Properties predicted by machine learning for materials that may not exist

compound, symmetry, case, functional, remark, result
1L zirconium diselenide supported on Pt3Sn(111), -, -, ML-r²SCAN+rVV10 with HSE06 band edges, this method failed a lab check, barrier height ΦBn 0.33 eV
amorphous Al0.41Mg0.28Si0.2Ta0.11O1.57, -, -, ML-r²SCAN, a learned potential made the glass, formation energy E_f -3.01 eV/atom
Cd4Bi2O9, "P-1, triclinic", -, "ML-r²SCAN, quasi-harmonic to first order", -, r²SCAN orientation-averaged coefficient of linear thermal expansion at 300 K 8.1 ppm/K
Ni4SrAs6, "R-3m, rhombohedral", -, ML-r²SCAN, -, shear modulus 44.1 GPa
nickel(001) coating on Ta-ended ditantalum nitride (0001) (ε-Fe2N structure), -, -, ML-r²SCAN+rVV10, this method failed a lab check, work of separation W_sep 5.91 J m-2
PtGaSi2, P-1, -, ML-r²SCAN, -, enthalpy of formation -0.35 eV/atom
Rb3AsF6, "R3, rhombohedral", -, ML-HSE, -, predicted bandgap 6.25 eV
amorphous Al80Sb20 oxide, -, -, ML-r²SCAN, a learned potential made the glass, formation energy E_f -2.80 eV/atom
Pm-3m HfRu(111) on Fm-3m LiF(100), -, -, ML-r²SCAN+rVV10, this method failed a lab check, work of separation W_sep 0.73 J m-2
Hf4IrPtO12, Cc, -, ML-r²SCAN, -, r2SCAN electronic dielectric constant 6.55
Ca2Mo2N3, C2/m, (20-1) surface, ML-r²SCAN, -, work function 2.20 eV
"calcium sulfide (100)/indium nitride (11-20) interface, coincidence cell 2", -, -, ML-r²SCAN+rVV10 with HSE06 band edges, -, ΔEv (CaS relative to InN) -0.41 eV
Sr4SiP4, "P-43n, cubic", at 300 kelvin, ML-r²SCAN+rVV10, -, lattice thermal conductivity without isotope scattering 3.7 W m⁻¹ K⁻¹
spinel In2CaS4, -, "neutral S monovacancy, S-rich conditions", ML-r²SCAN, -, formation energy E_f 2.96 eV
1L α-In2Se3 (octahedral indium down) supported on iron(110), -, -, ML-r²SCAN+rVV10 with HSE06 band edges, this method failed a lab check, barrier height ΦBn 0.01 eV
RuLaPN, "P4/nmm, tetragonal", -, ML-r²SCAN, -, ħω_p 3.49 eV
amorphous Hf60La26Nb14 oxide, -, -, ML-r²SCAN, a learned potential made the glass, static dielectric constant 21.3
ZrNbTi (11-20) surface, "P3m1, trigonal", -, ML-r²SCAN, -, surface energy σ 1.89 J m-2
amorphous Si0.74Y0.17Sc0.09OxNy (N/(N+O) = 0.18), -, -, ML-HSE, a learned potential made the glass, predicted bandgap energy with band tails included 4.77 eV
AlTaON2, Cc, -, ML-r²SCAN, -, bulk modulus B0 224 GPa
Al7GeCAs7S32 (-1 1 1) surface, "P1, triclinic", -, ML-r²SCAN, -, surface energy σ 0.29 J m-2
amorphous Hf0.4Ge0.6O2 gate dielectric on gallium antimonide, -, -, ML-r²SCAN with hybrid band edges, a learned potential made the glass; this method failed a lab check, conduction-band offset ΔEc (Ge0.6Hf0.4O2 relative to GaSb) 1.57 eV
Be3YCa3LiSeS7, "Cm, monoclinic", -, ML-r²SCAN, -, r2SCAN electronic dielectric constant 5.05
solid solution of magnesium in iridium at a temperature of 750 K, -, -, ML-r²SCAN, -, GB segregation free energy -0.39 eV